These calculated values have been blurred a little, so none is exact

approximate HSE06 predicts that the first-neighbour pair formed by a single C atom replacing O and a vacant O site in alpha-Al2O3 has a fixed-charge binding energy for C_O(0) + v_O(+1) → C_O–v_O(+1) of 1.81 eV.
approximate HSE06 predicts that the first-neighbour pair formed by Si substituting for In and interstitial H in bixbyite In2O3 has a binding energy for all-neutral constituents of 0.17 eV.
approximate HSE06 gives the La_Hf-La_Hf complex in baddeleyite-type HfO2 (remark: the host may rearrange around La_Hf–La_Hf(0)) an energy released by the reaction La_Hf(0) + La_Hf(0) → La_Hf–La_Hf(0) of 1 eV.
approximate HSE06 gives the first-neighbour pair formed by the V_Mo defect and the Ta-on-Mo substitution in bulk 2H-MoS2 a transition level above valence band (0/-1) of 0.36 eV.
approximate HSE06 gives the Li_Ga-Mg_Ga complex in wurtzite GaN a -1/-2 level below the conduction band minimum of 2.45 eV.
approximate HSE06 predicts that La substituting for Zr paired with a N_O substitution in monoclinic ZrO2 (P21/c) (remark: the host may rearrange around La_Zr–N_O(+4)) has a E(+4/+3) − E_VBM of 1.33 eV.
approximate HSE06 predicts that the 1NN complex of Si substituting for N with a single O atom replacing N in β-Si3N4 (P63/m) has a pair binding energy for a Fermi level at the valence band's top of -0.84 eV.
approximate HSE06 gives Hf replacing an Al atom beside a B atom occupying an Al site in 2H-AlN a depth of the +2/+1 level below the CBM of 5.82 eV.